| Compound | Method | Remark | Electron barrier height [eV] |
|---|---|---|---|
| InGaAs2 channel with an amorphous Sm0.7Ga0.3O0.91N0.39 dielectric | ML-r2SCAN with hybrid band edges | a learned potential made the glass; this method failed a lab check; 4f levels left out | 1.9 |
| amorphous Al0.5Sn0.5N1.17 on GaN | ML-r2SCAN with hybrid band edges | a learned potential made the glass; this method failed a lab check | -0.5 |
| amorphous Sr0.7Al0.3S0.84N0.21 on Si | ML-r2SCAN with hybrid band edges | a learned potential made the glass; this method failed a lab check | 1.2 |
| monolayer MoS2 channel with an amorphous Mg0.7Sb0.3O1.45 dielectric | ML-r2SCAN with hybrid band edges | a learned potential made the glass; this method failed a lab check | 1.5 |
| amorphous Nb0.6Hf0.4O2.3 on 4H-SiC | ML-r2SCAN with hybrid band edges | a learned potential made the glass; this method failed a lab check | 0.0 |
| monolayer MoTe2 channel with an amorphous GexHf1−xO2 (x = 0.8) dielectric | ML-r2SCAN with hybrid band edges | a learned potential made the glass; this method failed a lab check | 0.4 |
| InGaAs2 channel with an amorphous Ti0.9Y0.1O1.19N0.51 dielectric | ML-r2SCAN with hybrid band edges | a learned potential made the glass; this method failed a lab check | 1.1 |
| monolayer WSe2 channel with an amorphous Hf0.8Nb0.2N1.4 dielectric | ML-r2SCAN with hybrid band edges | a learned potential made the glass; this method failed a lab check | 0.4 |
| SiGe3 channel with an amorphous Zr0.7Ga0.3O1.85 dielectric | ML-r2SCAN with hybrid band edges | a learned potential made the glass; this method failed a lab check | 1.7 |
| InAlAs2 channel with an amorphous P0.9Y0.1O2.4 dielectric | ML-r2SCAN with hybrid band edges | a learned potential made the glass; this method failed a lab check | 3.7 |
| amorphous B0.7Si0.3O1N0.43 on GaN | ML-r2SCAN with hybrid band edges | a learned potential made the glass; this method failed a lab check | 4.1 |
| GaN channel with an amorphous Ta0.9Be0.1O2.35 dielectric | ML-r2SCAN with hybrid band edges | a learned potential made the glass; this method failed a lab check | 1.3 |